Task: estimate the ML-r2SCAN result for the (11-20) surface of Sr7Zr(YO3)6 [R-3] (from the bulk band edges).
Answer: ionization energy 4.12 eV

Task: estimate the ML-r2SCAN+U result for the (110) surface of FeV2O4 [I41/a] (from the bulk band edges).
Answer: ionization energy 4.17 eV

Task: estimate the ML-r2SCAN result for the (010) surface of ordered Sr1.5Ca0.5Ge [Ibam] (from the bulk band edges).
Answer: ionization energy 2.33 eV

Task: estimate the ML-HSE06 result for the (010) surface of CsAu(SO4)2 [P21/c] (from the bulk band edges).
Answer: ionization energy 8.90 eV

Task: estimate the ML-HSE06 result for the (11-1) surface of Ga3Sb2P [Cc] (from the bulk band edges).
Answer: ionization energy 4.91 eV

Q: What does ML-r2SCAN+U give for the (010) surface of TiPO4·H2O [C2/c] (from the bulk band edges)?
A: The ionization energy is 5.89 eV.

Q: What does ML-r2SCAN give for the (10-17) surface of ZrV4O12 [R-3] (from the bulk band edges)?
A: The ionization energy is 9.15 eV.

Q: What does ML-r2SCAN give for the (110) surface of Mg3Sn2O7 [Cmc21] (from the bulk band edges)?
A: The ionization energy is 7.39 eV.

Q: What does ML-HSE06 give for the (211) surface of Ga4SnAs2S [I-42m] (from the bulk band edges)?
A: The ionization energy is 5.11 eV.

Q: What does ML-HSE06 give for the (11-1) surface of CaWSe4 [P2/c] (from the bulk band edges)?
A: The ionization energy is 5.92 eV.

Q: What does ML-HSE06 give for the (001) surface of Ca2GeO4 [Pbca] (from the bulk band edges)?
A: The ionization energy is 5.61 eV.

Q: What does ML-HSE06 give for the (101) surface of Ag3SbSe2S2 [P-421m] (from the bulk band edges)?
A: The ionization energy is 5.94 eV.

Q: What does ML-r2SCAN give for the (1-10) surface of CuMg4O5 [P1] (from the bulk band edges)?
A: The ionization energy is 4.11 eV.

Q: What does ML-HSE06 give for the (10-2) surface of SO3 [P21/c] (from the bulk band edges)?
A: The ionization energy is 10.73 eV.

Task: estimate the ML-r2SCAN result for the (110) surface of Ag3PO4 [Pmn21] (from the bulk band edges).
Answer: ionization energy 5.63 eV

Q: What does ML-r2SCAN+rVV10 give for the (010) surface of In2Ga2AsP3 [C2] (from the bulk band edges)?
A: The ionization energy is 5.27 eV.